Machine-learning estimates, not calculations

1. 4H-SiC, P_C substitution next to a vacant C site: ML-HSE06 charge-conserving binding energy for P_C(+1) + v_C(-1) → P_C–v_C(0) 1.39 eV